Surrogate-model predictions

## AlInN2(100) (Pmc21) [wurtzite (11-20)]/ZrO2(100) (P42/nmc)
ML-estimated r2SCAN+rVV10 results
ideal work of separation: 1.9 J m⁻²

## Pm-3m Cu3Au(111) on P42/mnm CrO2(110)
ML-estimated r2SCAN+rVV10 results
ideal work of separation: 1.5 J m⁻²

## I4/mmm In(101) on P-3m1 AgScSe2(0001)
ML-estimated r2SCAN+rVV10 results
remark: this method failed a lab check: work of separation
ideal work of separation: 1.2 J m⁻²

## Pnma SrRuO3(010) on Pbam Bi2Al4O9(001)
ML-estimated r2SCAN+rVV10 results
remark: this method failed a lab check: work of separation
ideal work of separation: 1.2 J m⁻²

## Cr3C(010) (Pnma)/Pt2Si3(0001) (P63/mmc)
ML-estimated r2SCAN+rVV10 results
ideal work of separation: 4.8 J m⁻²

## Sr2Nb5O9(001) (P4/mmm)/Ti5Si4(001) (P41212)
ML-estimated r2SCAN+rVV10 results
ideal work of separation: 2 J m⁻²

## ScRh3(111) (Pm-3m)/Ba4Sb2O(101) (I4/mmm)
ML-estimated r2SCAN+rVV10 results
remark: this method failed a lab check: work of separation
ideal work of separation: 1.6 J m⁻²

## Fm-3m ZrN(100) on P-6m2 ZrTe(11-20)
ML-estimated r2SCAN+rVV10 results
ideal work of separation: 1.5 J m⁻²